1. amorphous HfO2–Ga2O3 (93 mol% HfO2, 7 mol% Ga2O3): ML-r2SCAN+rVV10 (remark: a learned potential made the glass) ρ 9.06 g/cm³
2. monoclinic MgZn5Ti12O30 [Pm], Va_Mg migration, ion charge: 2, path: the easiest: ML-HSE06 on a learned potential's paths migration energy barrier 1.48 eV
3. orthorhombic Sr7Ca2Zn2Pd [Pmma]: ML-r2SCAN meta-GGA Drude plasma energy ħΩ_p 1.90 eV
4. AlP(110) (F-43m) covered by Ti3AlN(100) (Pm-3m): ML-r2SCAN+rVV10 (remark: this method failed a lab check) separation work 1.99 J m⁻²
5. MgHfF6 [R-3]: ML-r2SCAN+U+rVV10 B0 21.8 GPa
6. orthorhombic Zr4Si7GeO24 [Pbcn]: ML-r2SCAN meta-GGA ε_elec from r2SCAN 3.06
7. tetragonal BaLaRhNbF6 [P4mm]: ML-r2SCAN meta-GGA B0 80 GPa
8. β-Ga2O3/β-(AlxIn1−x)2O3 (x = 0.75) heterojunction, (−201) orientation, at the in-plane lattice constant of β-Al0.25Ga1.75O3: an ML model of a dielectric-dependent hybrid + spin-orbit coupling (remark: this method failed a lab check) band offset CBM(β-Al1.5In0.5O3) − CBM(β-Ga2O3) 0.98 eV